According to ML-HSE06, LiCu$_{11}$(PO$_4$)$_4$ (Cm, monoclinic) has an estimated band gap E$_g$ of 1.79 eV. According to ML-HSE06, IrCuSr$_6$O$_8$ (Fm$\bar{3}$m, cubic) has an estimated band gap E$_g$ of 1.04 eV. At the ML-HSE06 level, Mo$_3$Mn$_8$Ir (P3m1, trigonal) shows an estimated band gap E$_g$ of 0.00 eV. According to ML-HSE06, La$_3$Sc$_3$V$_2$O$_{12}$ (I4/mmm, tetragonal) has an estimated band gap E$_g$ of 2.72 eV. According to ML-HSE06, Sr$_4$PbTe$_5$ (I4/m, tetragonal) has an estimated band gap E$_g$ of 2.48 eV. According to ML-HSE06, ScZrSbTe (Pmma, orthorhombic) has an estimated band gap E$_g$ of 0.00 eV. According to ML-HSEsol, In2TeSe (P-6m2) has an estimated band gap E$_g$ of 0.66 eV. According to ML-HSE06, Tl$_3$BiSc$_2$Se$_6$ (C2/m, monoclinic) has an estimated band gap E$_g$ of 0.92 eV. According to ML-G0W0 with spin-orbit coupling, ordered Sn$_{0.25}$Si$_{0.75}$O$_2$ (P3$_2$21, trigonal) has an estimated band gap E$_g$ of 7.37 eV. At the ML-HSE06 level, GaVO4 (Cmcm) shows an estimated band gap E$_g$ of 4.85 eV. At the ML-HSE06 level, SrAg$_2$SnGe (P4/nmm, tetragonal) shows an estimated band gap E$_g$ of 0.00 eV. At the ML-HSE06 level, AgBi$_2$Se$_3$Br (P2$_1$/m, monoclinic) shows an estimated band gap E$_g$ of 1.17 eV.